ML estimates for known or invented materials

Compound; Space group; Theory; Result
La4AuPTe2; P2/m; ML-r2SCAN+rVV10; unscreened plasma frequency 2.15 eV
Hf2FeCoIr2In2; P-4m2; ML-r2SCAN; unscreened plasma frequency 3.06 eV
Na2Zn5Sb4 (sodium zinc antimonide); Cmcm; ML-r2SCAN+rVV10, from the Fermi surface; average Drude plasma frequency 0.51 eV
intermetallic Mg2Pd3Sn; P-3m1; ML-r2SCAN; unscreened plasma frequency 6.53 eV
intermetallic LaNi3Al2; P6/mmm; ML-r2SCAN; unscreened plasma frequency 4.71 eV
intermetallic BaCu3Zn2; Cmcm; ML-r2SCAN; unscreened plasma frequency 3.64 eV
intermetallic CuIn2Al6; Immm; ML-r2SCAN; unscreened plasma frequency 6.39 eV
intermetallic Y5AlMg2; I4/mcm; ML-r2SCAN; unscreened plasma frequency 1.84 eV
La8Th4AlCu2Pt; P4/mmm; ML-r2SCAN; unscreened plasma frequency 3.34 eV
intermetallic Au3Li; Pm-3m; ML-r2SCAN; unscreened plasma frequency 7.43 eV
Y2ZrCo9; R-3m; ML-r2SCAN; unscreened plasma frequency 2.90 eV
TiMo2Sn; Ama2; ML-r2SCAN; unscreened plasma frequency 2.04 eV